{"compound": "Y2TiPd9", "space_group": "P4/mmm", "method": "ML-r²SCAN", "imaginary part of the dielectric constant at a wavelength of 633 nm": 32.8}